Machine-learning estimates, not calculations

cubic TmTl(100) on a tetragonal Sn(101) substrate / estimated r2SCAN+rVV10 / interfacial work of separation: 2.3 J/m²
orthorhombic Pt3Ge2(001) on a hexagonal NiSb(10-11) substrate / estimated r2SCAN+rVV10 / interfacial work of separation: 2 J/m²
Fm-3m Rh(100) on I41md NbP(001) / estimated r2SCAN+rVV10 / interfacial work of separation: 5.3 J/m²
Pm-3m VTc(111) on F-43m ZnTe(111)B / estimated r2SCAN+rVV10 (remark: this method failed a lab check: work of separation) / interfacial work of separation: 2.5 J/m²
P63/mcm Y5Si3(0001) on F-43m AlSb(111)B / estimated r2SCAN+rVV10 (remark: this method failed a lab check: work of separation) / interfacial work of separation: 2 J/m²
hexagonal Ti3AlC2(0001) on a cubic Cu3Au(111) substrate / estimated r2SCAN+rVV10 / interfacial work of separation: 4.1 J/m²
Pnnm Pd2B(010) on P-6m2 TaN(11-20) / estimated r2SCAN+rVV10 / interfacial work of separation: 2.9 J/m²
cubic Cu3NbSe4(110) on a cubic BAs(110) substrate / estimated r2SCAN+rVV10 / interfacial work of separation: 0.8 J/m²
tetragonal PbClF(001) on a rhombohedral RbLuS2(0001) substrate / estimated r2SCAN+rVV10 / interfacial work of separation: 0.2 J/m²
cubic AlP(110) on a monoclinic PbTi3O7(100) substrate / estimated r2SCAN+rVV10 / interfacial work of separation: 1.2 J/m²
tetragonal CoPt(100) on a tetragonal Fe2B(211) substrate / estimated r2SCAN+rVV10 / interfacial work of separation: 4.2 J/m²
cubic ErAuSn(110) on a cubic TlCl(110) substrate / estimated r2SCAN+rVV10 / interfacial work of separation: 1.2 J/m²
cubic YMg(110) on a cubic KF(100) substrate / estimated r2SCAN+rVV10 (remark: this method failed a lab check: work of separation) / interfacial work of separation: 0.5 J/m²
tetragonal Mo2N(001) on a cubic PbS(100) substrate / estimated r2SCAN+rVV10 (remark: this method failed a lab check: work of separation) / interfacial work of separation: 1.5 J/m²
cubic Cu3TaTe4(110) on a cubic Li3Sb(110) substrate / estimated r2SCAN+rVV10 / interfacial work of separation: 0.9 J/m²
P63/mmc Ti3AlC2(0001) on I4/mcm Hf2Ge(112) / estimated r2SCAN+rVV10 / interfacial work of separation: 3.8 J/m²
cubic Nb3Au(100) on a trigonal Tm2O2S(01-11) substrate / estimated r2SCAN+rVV10 (remark: this method failed a lab check: work of separation) / interfacial work of separation: 2.1 J/m²
W(110) (Pm-3n) on a cubic CuAu3(111) substrate / estimated r2SCAN+rVV10 / interfacial work of separation: 3.9 J/m²
cubic ScSe(100) on a cubic Fe(110) substrate / estimated r2SCAN+rVV10 / interfacial work of separation: 2.1 J/m²
Pnma Ir2Si(001) on Pnma Cr3C(011) / estimated r2SCAN+rVV10 / interfacial work of separation: 5 J/m²
orthorhombic CrB4(100) on a cubic Cu(110) substrate / estimated r2SCAN+rVV10 / interfacial work of separation: 3.8 J/m²
Pm-3m KMgH3(100) on I-4 ZnGa2Se4(001) / estimated r2SCAN+rVV10 / interfacial work of separation: 1.3 J/m²
cubic PtAl(111) on a cubic Yb(111) substrate / estimated r2SCAN+rVV10 / interfacial work of separation: 3.7 J/m²
cubic CrN(100) on an orthorhombic KNbO3(100) substrate / estimated r2SCAN+rVV10 / interfacial work of separation: 0.7 J/m²
P63/mmc Co(10-10) on P42/mnm SnO2(101) / estimated r2SCAN+rVV10 (remark: this method failed a lab check: work of separation) / interfacial work of separation: 2 J/m²
Cmc21 Si2N2O(110) on P63mc AlN(10-10) / estimated r2SCAN+rVV10 / interfacial work of separation: 2 J/m²
P4/mmm CuAu(101) on Fm-3m YSe(100) / estimated r2SCAN+rVV10 / interfacial work of separation: 1.8 J/m²
Na(110) on ZnTiO3(0001) (ilmenite structure) / estimated r2SCAN+rVV10 (remark: this method failed a lab check: a work of adhesion's change between two substrates) / interfacial work of separation: 1.2 J/m²
cubic ZrIr3(100) on a tetragonal RbN3(001) substrate / estimated r2SCAN+rVV10 (remark: this method failed a lab check: work of separation) / interfacial work of separation: 1.3 J/m²
Pd(001)/quartz-type GeO2(0001) / estimated r2SCAN+rVV10 (remark: this method failed a lab check: a work of adhesion's change between two substrates) / interfacial work of separation: 0.5 J/m²
hexagonal NiAs(10-10) on a rhombohedral Ga2O3(01-12) substrate / estimated r2SCAN+rVV10 (remark: this method failed a lab check: work of separation) / interfacial work of separation: 0.7 J/m²
cubic ZrMo2(100) on a tetragonal Cr5B3(001) substrate / estimated r2SCAN+rVV10 / interfacial work of separation: 5.4 J/m²